Surrogate-model predictions

formula	space group	case	method	result
IGZO (InGaZnO<sub>4</sub>)	P2/m	complex of antisite Ga on the Zn sublattice and a Ti-on-Ga substitution, ordered alloy	surrogate HSE06	association energy for E<sub>F</sub> at midgap (energy released on pairing) -0.32 eV
cubic diamond (carbon)	-	complex of a substitutional Re impurity and F in an interstitial position	estimated HSE06	association energy for (Re<sub>C</sub>–F<sub>i</sub>)[+] from Re<sub>C</sub>[2+] + F<sub>i</sub>[-] (energy released on pairing) 2.99 eV
zircon-type ZrSiO<sub>4</sub>	-	complex of a Ga-on-Si substitution and a Zr vacancy	surrogate HSE06	association energy for E<sub>F</sub> at midgap (energy released on pairing) -1.23 eV
2H-WS2	P63/mmc	Lu on W's site next to interstitial O	estimated HSE06	association energy for (Lu<sub>W</sub>–O<sub>i</sub>)[0] from Lu<sub>W</sub>[-] + O<sub>i</sub>[0] + h⁺ (energy released on pairing) 0.65 eV